Surrogate-model predictions

| Compound | Theory | Remark | Interfacial work of separation [J m-2] |
|---|---|---|---|
| monoclinic Ta<sub>6</sub>S (001) deposited on orthorhombic TiGe<sub>2</sub> (010) | estimated r2SCAN+rVV10 | - | 3.99 |
| cubic Nb<sub>3</sub>Sn (110) deposited on monoclinic ScNbO<sub>4</sub> (110) | estimated r2SCAN+rVV10 | this method failed a lab check: work of separation | 2.12 |